Estimates for ideal, clean interfaces

{"compound": "P6/mmm LaCu2(10-10) on Pmmn Cu3Sn(001)", "method": "estimated r²SCAN+rVV10", "work of separation W_sep [J m-2]": 2.3}
{"compound": "CuAu(101)/RuB2(210)", "method": "estimated r²SCAN+rVV10", "remark": "this method has passed no lab check, and failed one on pairs that react", "work of separation W_sep [J m-2]": 2.8}
{"compound": "Co2B(101)/YB2(10-10)", "method": "estimated r²SCAN+rVV10", "work of separation W_sep [J m-2]": 5.7}
{"compound": "MnPt(001)/Mg2NF(001)", "method": "estimated r²SCAN+rVV10", "remark": "this method failed a lab check: work of separation", "work of separation W_sep [J m-2]": 1.8}
{"compound": "NbRh3(111)/YB2(10-11)", "method": "estimated r²SCAN+rVV10", "work of separation W_sep [J m-2]": 3.9}
{"compound": "Cd(10-10)/InN(11-20)", "method": "estimated r²SCAN+rVV10", "remark": "this method failed a lab check: work of separation", "work of separation W_sep [J m-2]": 1.6}
{"compound": "BaPd(010)/NdCd(100)", "method": "estimated r²SCAN+rVV10", "work of separation W_sep [J m-2]": 1.2}
{"compound": "Cd(0001)/RuO2(101)", "method": "estimated r²SCAN+rVV10", "remark": "this method has passed no lab check, and failed one on pairs that react", "work of separation W_sep [J m-2]": 1.1}